# A fitted model's guesses for materials that may not exist

formula & space group & functional & effective hole mass [m₀] \\
\hline
Ba$_3$Sr$_2$Cd$_4$Mg$_3$Si$_6$O$_{24}$ & P3, no. 143 & ML-r²SCAN & 7.0 \\
Ba$_2$Ti$_3$Ta$_4$O$_{18}$ & P2$_1$/c, no. 14 & ML-r²SCAN & 7.8 \\
BaNp2O6 & P-3m1 & ML-r²SCAN & 7.4 \\
Mg3ZnSiAs4 & P-42c & ML-r2SCAN+rVV10 & 0.53 \\